| Crystal | Method | Unrelaxed work of separation [J/m²] |
|---|---|---|
| 1L-HfS2 in contact with Ga(010) | ML-r2SCAN+rVV10 | 0.63 |
| 1L-SnS in contact with Zn(10-10) | ML-r2SCAN+rVV10 | 0.52 |
| 1L-SnSe in contact with Pd(100) | ML-r2SCAN+rVV10 | 2.52 |
| 1L-MoSi2N4 in contact with Cd(10-10) | ML-r2SCAN+rVV10 | 0.32 |
| 1L-MoSSe (Se side down) in contact with Rh(100) | ML-r2SCAN+rVV10 | 1.57 |
| 1L-MoS2 in contact with Rh(111) | ML-r2SCAN+rVV10 | 1.67 |
| 1L-BiOBr in contact with TiC(100) | ML-r2SCAN+rVV10 | 0.33 |
| monolayer MoSi2N4 on Sc(0001) | ML-r2SCAN+rVV10 | 0.81 |
| 1L-arsenene in contact with VTe2 | ML-r2SCAN+rVV10 | 0.26 |
| monolayer ZrS3 on TaN(100) | ML-r2SCAN+rVV10 | 3.92 |
| 1L-TiS3 in contact with TaN(110) | ML-r2SCAN+rVV10 | 4.88 |
| 1L-ZrNCl in contact with IrTe2 | ML-r2SCAN+rVV10 | 0.22 |
| monolayer SnSe on Zr(0001) | ML-r2SCAN+rVV10 | 4.22 |
| 1L-HfS2 in contact with Bi(01-12) | ML-r2SCAN+rVV10 | 0.34 |
| monolayer WSe2 on TiSe2 | ML-r2SCAN+rVV10 | 0.29 |
| 1L-HfS2 in contact with Cu3Au(111) | ML-r2SCAN+rVV10 | 0.80 |
| 1L-PtS2 in contact with Cd(10-10) | ML-r2SCAN+rVV10 | 0.51 |
| monolayer Sb2Te3 on Hf(0001) | ML-r2SCAN+rVV10 | 3.56 |
| 1L-ZrNCl in contact with ZrSiSe | ML-r2SCAN+rVV10 | 0.23 |
| 1L-GeSe in contact with WSi2(110) | ML-r2SCAN+rVV10 | 1.59 |
| 1L-ZrS3 in contact with TiN(100) | ML-r2SCAN+rVV10 | 1.31 |
| 1L-MoS2 in contact with TiS2 | ML-r2SCAN+rVV10 | 0.28 |
| 1L-ZrS3 in contact with Tl(0001) | ML-r2SCAN+rVV10 | 0.48 |
| 1L-phosphorene in contact with HfSiS | ML-r2SCAN+rVV10 | 0.31 |
| 1L-SnS in contact with Y(0001) | ML-r2SCAN+rVV10 | 4.32 |
| monolayer ZrNCl on Co(10-10) | ML-r2SCAN+rVV10 | 0.44 |
| 1L-ZrS2 in contact with ZrN(100) | ML-r2SCAN+rVV10 | 1.95 |
| 1L-WSSe (Se side down) in contact with ZrC(100) | ML-r2SCAN+rVV10 | 0.48 |
| monolayer PbI2 on RuO2(110) | ML-r2SCAN+rVV10 | 0.29 |
| 1L-PtTe2 in contact with Ru(11-20) | ML-r2SCAN+rVV10 | 3.17 |
| monolayer GaS on Tl(0001) | ML-r2SCAN+rVV10 | 0.32 |
| 1L-ZrNCl in contact with TaC(100) | ML-r2SCAN+rVV10 | 0.70 |